Compound  Space group  Method  Result
Hf3Fe12Co6Pd4Au15  Amm2  ML-r2SCAN  absorption of a small sphere in water (400 to 700 nm) 16 μm²/μm³
Ag5Os4  Amm2  ML-r2SCAN  least unscreened plasma energy over polarisations 2.9 eV